Approximate values: calculated results with some random noise added.

We report the approximate r²SCAN (Ansatz, on a learned potential's structure, grain ang: 14, mesh ang: 32, relaxed ang: 9) segregation energy per point defect for the Ru (21-30) grain boundary with O segregated to interstitial sites 1 and 2 as about -2.4 eV.
For K2HgO2(001) on titanium nickel tin (100), we find the approximate r²SCAN+rVV10 with HSE06 band edges valence band offset (K2HgO2 relative to TiNiSn) to be about -1.50 eV.
Our approximate r2SCAN meta-GGA estimate of the ΔG_seg (bulk → GB) for Rh alloyed with Cd (T = 700 K) is -0.7 eV.
With exchange and correlation described by approximate r²SCAN+rVV10 with HSE06 band edges, the valence band offset (SnS relative to PtSeS) for a bilayer with PtSeS on top of tin monosulfide (remark: this method failed a lab check: barrier for holes) is 1.6 eV.
In this work, the pairing energy (> 0 is attractive) for neutral pair from neutral constituents for a H_i-O_S pair in tungstenite (tungsten(IV) sulfide) (P63/mmc) at the approximate HSE06 hybrid DFT level is 0.57 eV.
Question: For lanthanum hafnate (110) on rhombohedral germanium telluride (11-20), what is the valence band offset (La2Hf2O7 relative to GeTe) in approximate r²SCAN+rVV10 with HSE06 band edges? Answer: -2.88 eV.
